Within ML-r2SCAN, Ba3LaIr2O9 in Fmm2 is found to have a ΔE_f of -2.31 eV per atom.

Within ML-r²SCAN+rVV10 with HSE06 band edges, the C15 HfMo2(111)/rhombohedral Ga2O3(0001) interface (remark: this method failed a lab check) is found to have a φ_Bn of 0.46 eV.

Within ML-r²SCAN+rVV10, the hexagonal SrPd5(10-10)/cubic V3Si(110) interface (remark: this method failed a lab check) is found to have a work of separation of 5.38 J m⁻².

Within ML-r2SCAN, the Gd-Al-Pd-Rh compound GdAl2Pd9Rh2 in No. 146 is found to have a ΔE_f of -0.53 eV per atom.

a-SiO2/a-HfO2 (oxide layer: 75% Lu + 25% Y) was studied in ML-r2SCAN (remark: a learned potential made the glass; this method failed a lab check; the HfO2 is largely crystalline), where its V_th shift equals -0.270 V.

amorphous Sr56La44 oxide was studied in ML-r2SCAN (remark: a learned potential made the glass), where its zero-frequency dielectric constant equals 18.3.

the interface between HfSn and diamond(001) was studied in ML-r2SCAN, where its interfacial energy γ equals 3.18 J m⁻².

Within ML-r2SCAN, a neutral O vacancy defect in ordered Be15Cd0.5Zn0.5O16 in No. 123 (O-rich) is found to have a defect formation energy of 5.98 eV.